Estimates, from a fitted model

# ML-estimated band-gap energy [eV]
Ba(CdN)2, 1.0
ScP3H6O6, 6.2
Al2Mo3O12, 4.0
Eu2Na6Zn3Ge8Se23, 2.1
Nd(SbS3)3, 1.5
AgZnSe4P, 2.1
Ca0.22Zn0.78O, 3.5
ErBi5Te6Se3, 0.31
As0.1P1.9Pd3S8, 2.2
Sb8I2S11, 1.6
KSbO2, 2.9
Ga2SiBaSe6, 2.8
CrSi1.9Ge0.1, 0.43
Rb2NaFeCl6, 2.2
Hg0.88Mg0.12Se, 0.60
NdIn0.9Ga0.1O3, 4.2